# Values estimated by a neural network for known or invented materials (not first-principles results)

Task: estimate the ML-r2SCAN with HSE06 band edges result for the TiRu/In₂AsP(001) interface (remark: this method failed a lab check).
Answer: electron barrier -0.06 eV

Task: estimate the ML-HSE06+SOC result for In0.875Ga0.125As0.25P0.75/In0.75Ga0.25P on InP(001) (remark: this method failed a lab check).
Answer: hole barrier from the first layer into the second 0.05 eV